Machine-learning estimates, not calculations

crystal & case & functional & equilibrium binding energy at the host's own trapped hole's level [eV] \\
\hline
beta-Ga2O3 & Mo on Ga's site next to interstitial H & ML-estimated HSE06 & -0.99 \\